Learned estimates of DFT results for real and hypothetical materials

With ML-r2SCAN with HSE06 band edges, we obtain for Cr_{Mg} in BaMgO2 (Cmcm) (remark: further charges may be stable) a (+/0) level relative to the valence band maximum of 3.51 eV.
Calculations on C_{N} in α-germanium nitride with ML-r2SCAN with HSE06 band edges (remark: further charges may be stable) yield a (+/0) level relative to the valence band maximum of 1.39 eV.
Calculations on Si_{Al} in Ca3Al2As4 (C2/c) with ML-DD-RSH-CAM (remark: further charges may be stable) yield a (+/0) level relative to the valence band maximum of 1.51 eV.
Calculations on Cl_{O} in Ga3O3(PO4) (R3m) with ML-r2SCAN with HSE06 band edges (remark: further charges may be stable) yield a (+/0) level relative to the valence band maximum of 5.24 eV.